compound  theory  remark  result
orthorhombic GeSe(001)/rhombohedral Ba$_2$BiSbO$_6$(10$\bar{1}$4) interface  ML-r²SCAN+rVV10 with HSE06 band edges  -  valence band offset E$_v$(GeSe) − E$_v$(Ba$_2$BiSbO$_6$) 1.29 eV
rhombohedral RbDyO$_2$(10$\bar{1}$4)/tetragonal Cu$_2$WS$_4$(001) interface  ML-r²SCAN+rVV10 with HSE06 band edges  4f levels left out  valence band offset E$_v$(RbDyO$_2$) − E$_v$(Cu$_2$WS$_4$) 0.92 eV
rhombohedral AlF$_3$(10$\bar{1}$4)/M'-GdTaO$_4$(001) interface  ML-r²SCAN+rVV10 with HSE06 band edges  4f levels left out  valence band offset E$_v$(AlF$_3$) − E$_v$(GdTaO$_4$) -3.09 eV
monoclinic BaBiO$_3$(111)/kesterite Cu$_2$ZnGeTe$_4$(001) interface  ML-r²SCAN+rVV10 with HSE06 band edges  -  valence band offset E$_v$(BaBiO$_3$) − E$_v$(Cu$_2$ZnGeTe$_4$) -0.47 eV